Estimated by a model fitted to DFT

At the ML-estimated HSE06 level, a single O interstitial and a single Cu interstitial side by side in monoclinic HfO2 shows a complex binding energy, Cu_i(-1) + O_i(-2) → Cu_i–O_i(-3) of 0.13 eV.
According to estimated HSE06, Fe at an interstitial site next to C on the O sublattice in cubic In2O3 has a reaction energy gain for C_O(+2) + Fe_i(0) + 2 e⁻ → C_O–Fe_i(0) of 1.06 eV.
At the ML-predicted HSE06 level, Nb replacing B adjacent to the vanadium interstitial in c-boron nitride shows a complex binding energy (Fermi level in the middle of the gap, > 0 is attractive) of 1.13 eV.
At the ML-estimated HSE06 level, a single K interstitial adjacent to one Se atom in place of a host O atom in α-Al2O3 shows a binding energy with the Fermi level at the valence band's top of -0.79 eV.
At the ML-HSE06 level, the nearest-neighbour configuration of a single Ag atom replacing Ge and Si on the Ge sublattice in Ge-I shows an equilibrium binding energy at mid-gap of 0.07 eV.
At the ML-predicted HSE06 level, the Ge_Ga-Cr_i pair in hexagonal GaN shows a binding energy of the +2 complex of -0.46 eV.
At the estimated HSE06 level, carbon replacing a germanium atom paired with a manganese interstitial in rutile GeO2 [P42/mnm] shows a reaction energy gain for C_Ge(0) + Mn_i(+1) → C_Ge–Mn_i(+1) of 1.9 eV.
According to ML-predicted HSE06, a Cu_i interstitial beside an extra, interstitial Cu atom in rutile SnO2 [P42/mnm] has a binding energy in the neutral charge state of 0.31 eV.
At the ML-predicted HSE06 level, tin on the gallium site paired with interstitial hydrogen in In0.5Ga0.5As, with In and Ga in alternate (001) planes (the real alloy is mostly random) shows a binding energy (positive if they attract) (Sn_Ga(+1) + H_i(+1) → Sn_Ga–H_i(+2)) of -0.35 eV.
At the ML-predicted HSE06 level, nitrogen at a carbon site paired with interstitial nitrogen in diamond shows a complex binding energy with E_F at mid-gap of 3.45 eV.
At the ML-estimated HSE06 level, the Al_W-K_i pair in bulk 2H-WSe2 shows a stabilization energy of the pair in Al_W(-1) + K_i(+1) → Al_W–K_i(0) of 0.58 eV.
At the ML-predicted HSE06 level, Se on O's site next to Ti on Hf's site in Hf0.5Zr0.5O2 in hafnia's polar orthorhombic form, with Hf and Zr in alternate (001) planes shows a complex binding energy with E_F at the host's own trapped hole's level of 0.88 eV.
At the surrogate HSE06 level, Hf on Si's site next to interstitial C in orthorhombic Si2N2O shows a binding energy (positive if they attract) (Hf_Si(0) + C_i(+1) → Hf_Si–C_i(+1)) of 0.53 eV.
At the ML-HSE06 level, Sb on Si's site next to interstitial vanadium (V, which isn't a vacancy) in diamond cubic Si [Fd-3m] shows a pairing energy (> 0 is attractive) for E_F = E_v + E_g/2 of -0.2 eV.
At the estimated HSE06 level, a complex of a Ge atom occupying a Zn site and Sn at a Ga site in crystalline InGaZnO4, with Ga and Zn ordered in rows shows a pair binding energy for a Fermi level at the valence band's top of -0.7 eV.
According to ML-predicted HSE06, a single Mn interstitial adjacent to a vacancy left by a missing Si atom in β-Si3N4 has a binding energy for all-neutral constituents of 7.68 eV.
According to ML-predicted HSE06, the nearest-neighbour configuration of Cd occupying one Ga site and Zr substituting for Ga in cubic GaSb has a binding energy, neutral complex from neutral partners of 1 eV.
According to ML-predicted HSE06, the Nb_In-Cu_i complex in zinc-blende InP has a neutral-state association energy of 0.34 eV.
At the estimated HSE06 level, a complex of Cl in place of one O atom and Nb on the Sr site in tetragonal SrTiO3 shows a binding energy (positive if they attract) (Cl_O(+1) + Nb_Sr(+2) → Cl_O–Nb_Sr(+3)) of 0.03 eV.
At the surrogate HSE06 level, selenium substituting for sulfur beside a Mg_Mo substitution in 2H-MoS2 [P63/mmc] shows a binding energy with the Fermi level at mid-gap of 0.06 eV.
According to estimated HSE06, Ca on Al's site next to Sc on Al's site in rhombohedral perovskite LaAlO3 has a binding energy (positive if they attract) (Fermi level at the conduction band's bottom) of 0 eV.
According to ML-predicted HSE06, a Cu interstitial beside Ti at a Hf site in zircon-type HfSiO4 has a binding energy for Ti_Hf(-1) + Cu_i(-1) → Ti_Hf–Cu_i(-2) of 0.46 eV.
According to surrogate HSE06, the Sr_Ce substitutional defect immediately neighbouring a single Y atom replacing Ce in cubic CeO2 has a complex binding energy, Sr_Ce(-2) + Y_Ce(-1) → Sr_Ce–Y_Ce(-3) of -0.03 eV.
At the ML-predicted HSE06 level, Mg on Zr's site next to P on Si's site in zircon, ZrSiO4 shows a stabilization energy of the pair in Mg_Zr(0) + P_Si(+1) → Mg_Zr–P_Si(+1) of 0.34 eV.
According to estimated HSE06, As on Ga's site next to In on Ga's site in zinc-blende GaAs [F-43m] has a neutral complex dissociation energy of 0.08 eV.
At the surrogate HSE06 level, F on the O site next to a Fe_i interstitial in baddeleyite (ZrO2) shows an energy gain upon F_O(+1) + Fe_i(+1) → F_O–Fe_i(+2) of -0.19 eV.
According to ML-estimated HSE06, one Li atom in an interstitial position next to the F-on-S substitution in 2H-WS2 [P63/mmc] has a binding energy (positive if they attract) (between neutral defects) of 0.92 eV.
At the ML-HSE06 level, Mo on Ga's site next to interstitial H in β-Ga2O3 [C2/m] shows an energy released by the reaction Mo_Ga(0) + H_i(+1) → Mo_Ga–H_i(+1) of 0.1 eV.
At the ML-predicted HSE06 level, Al on Zn's site next to S on O's site in wurtzite ZnO shows a binding energy of the complex formed via Al_Zn(+1) + S_O(0) → Al_Zn–S_O(+1) of -0.33 eV.
According to ML-predicted HSE06, a complex of Na on the La site and Y in place of one La atom in hexagonal La2O3 [P-3m1] has a binding energy at E_F = the conduction band's bottom of -0.09 eV.
According to surrogate HSE, the complex formed by vanadium at an interstitial site and F replacing C in 4H-silicon carbide [P63mc] has a binding energy (positive if they attract) (between neutral defects) of 2.8 eV.
At the ML-predicted HSE06 level, a beryllium interstitial beside nitrogen in place of one oxygen atom in periclase (MgO) shows a pair binding energy at total charge -1 of 0.48 eV.